Estimates for ideal, clean interfaces

hexagonal C(0001)/CaSe(100) stack / estimated r2SCAN+rVV10 (remark: this method failed a lab check: work of separation) / separation work: 0.24 J m⁻²
Nb4O5(201)/NiSi2(111) stack / estimated r2SCAN+rVV10 / separation work: 1.74 J m⁻²
Pm-3m MgPd(110) on Cmc21 Zn2PN3(100) / estimated r2SCAN+rVV10 (remark: this method failed a lab check: work of separation) / separation work: 1.49 J m⁻²
NiS(02-21)/PrSF(001) stack / estimated r2SCAN+rVV10 (remark: this method failed a lab check: work of separation) / separation work: 0.77 J m⁻²